Zn3Si5Ag6Sb4Te3Se17 in P-1 by ML-r²SCAN+rVV10 -> hole mass 1.24 m0
Ba4NaTaSBr10O in P1 by ML-r²SCAN+rVV10 -> hole mass 5.2 m0
monoclinic CsFeAt4 in P21/c, monoclinic by ML-r²SCAN+U+rVV10 -> hole mass 1.72 m0
orthorhombic Cd3PI3 in Cmc21, orthorhombic by ML-r²SCAN+U+rVV10 -> hole mass 1.17 m0
tetragonal Ag2MoS4 in I-42m, tetragonal by ML-r2SCAN -> hole mass 1.00 m0
orthorhombic NaThAgI2Cl4 in Cmc21, orthorhombic by ML-r²SCAN+rVV10 -> hole mass 2.55 m0
monoclinic MgTl3Zn2WO2F11 in P2/c, monoclinic by ML-r2SCAN -> hole mass 3.00 m0
trigonal LiRbPbBr6 in P-31c, trigonal by ML-r²SCAN+rVV10 -> hole mass 9.0 m0
monoclinic Ga2H6C5O4 in P21/c, monoclinic by ML-r²SCAN+rVV10 -> hole mass 7.3 m0
orthorhombic strontium orthoplumbate in Pbam, orthorhombic by an ML model of a calculation of effective masses (r²SCAN on HSE06's structure, without spin-orbit coupling) -> mean hole effective mass mh* 2.90 m0
K3CsAg2Cl6 in C2/m by ML-r²SCAN+rVV10 -> hole mass 8.6 m0
triclinic Yb2MgSi4O12 in P-1, triclinic by ML-r2SCAN -> hole mass 15.2 m0
monoclinic C6H6CdN8O4 in C2/c, monoclinic by ML-r²SCAN+rVV10 -> hole mass 10.8 m0
Ca3PbO4 in P4/mmm by ML-r²SCAN+rVV10 -> hole mass 0.225 m0
monoclinic Fr3PdF7 in Cm, monoclinic by ML-r2SCAN -> hole mass 16.1 m0
hexagonal KGaAl2SnP4 in P63mc, hexagonal by ML-r²SCAN+rVV10 -> hole mass 0.57 m0